Machine-learning estimates for real and hypothetical materials (not first-principles results).

When Mg4Pt2Ag (R-3m) is calculated with ML-r2SCAN, the ε2 at 0.5 eV excluding the intraband (Drude) term is 71. We ran ML-r2SCAN on LaCuGa4 (Cmcm) and found that its ε2 at 0.5 eV excluding the intraband (Drude) term is 106.